Machine-learning estimates, not calculations

We ran ML-estimated r2SCAN on the 0 state of Pt interstitial in GaP (F-43m) (zinc-blende) and found that its migration barrier is 0.66 eV.
We ran ML-predicted HSE06 on the Cu_i defect next to Ge occupying one Al site in α-Al2O3 (R-3c) and found that its neutral binding energy is 3.66 eV.
We ran ML-HSE06 on the nearest-neighbour configuration of the Sb_Zr substitutional defect and the Ti_Hf substitutional defect in HfZrO4 (Pc) (an ordered alloy) and found that its pair binding energy (Sb_Zr(+1) + Ti_Hf(0) → Sb_Zr–Ti_Hf(+1)) is 0.16 eV.
When N on the As site paired with a As vacancy in charge state +1 in AlAs (zinc-blende) is calculated with surrogate r2SCAN, the activation energy for migration is 3.02 eV.
When the As_Si-Ga_O complex in α-quartz SiO2 is calculated with estimated HSE06 (remark: shallow levels aren't counted), the -1/-2 thermodynamic level (from VBM) is 6.33 eV.
We ran ML-predicted HSE06 on the C-on-Be substitution with a single B atom replacing Be as its nearest neighbour in wurtzite BeO (remark: shallow levels aren't counted) and found that its -3/-5 level relative to the VBM is 8.85 eV.
We ran surrogate HSE06 on Sc on the Zn site beside substitutional N on the O sublattice in crystalline InGaZnO4, with Ga and Zn ordered in rows (remark: shallow levels aren't counted) and found that its transition level below conduction band (+6/+5) is 2.88 eV.
When Ge on C's site next to interstitial C in 4H-SiC is calculated with estimated HSE06, the binding energy associated with Ge_C(0) + C_i(+1) → Ge_C–C_i(+1) is 0.57 eV.
We ran ML-predicted HSE06 on a nearest-neighbor pair of a Re_Hf substitution and substitutional barium on the silicon sublattice in hafnon (HfSiO4) (remark: shallow levels aren't counted) and found that its thermodynamic charge transition level (0/-1) from the valence band is 3.21 eV.
When arsenic replacing a silicon atom next to a Li_i interstitial in silicon is calculated with surrogate HSE06, the binding energy for all-neutral constituents is 0.04 eV.
When a nearest-neighbor pair of substitutional Li on the Si sublattice and substitutional Ge on the Si sublattice in β-Si3N4 is calculated with ML-estimated HSE06, the binding energy (positive if they attract) (Ge_Si(-2) + Li_Si(-3) → Ge_Si–Li_Si(-5)) is -2.01 eV.
We ran estimated HSE06 on interstitial Cl next to the O vacancy in α-quartz GeO2 (remark: shallow levels aren't counted) and found that its thermodynamic +2/+1 level above the valence band is 0.99 eV.
We ran ML-predicted r2SCAN on F_Co + V_Co complex in Co (P63/mmc) (hcp) and found that its diffusion barrier is 0.72 eV.
When substitutional P on the O site in the first coordination shell of the V_O defect in litharge-type SnO is calculated with estimated HSE06, the Fermi-level-dependent binding energy at the conduction band's bottom is 0.36 eV.
When a complex of Mo replacing a Hf atom and a H atom at an interstitial site in polar orthorhombic HfO2 (Pca21) is calculated with surrogate HSE06 (remark: shallow levels aren't counted), the transition level above valence band (+3/+2) is 2.63 eV.
We ran estimated r2SCAN on interstitially diffusing Ti [+4] in Ge (Fd-3m) (diamond-cubic) and found that its energy barrier for diffusion (excluding formation) is 1.26 eV.